According to ML-r2SCAN+rVV10, rhombohedral SnSc₂Te₃Se (space group R3m) has a formation energy per atom of -1.15 eV per atom.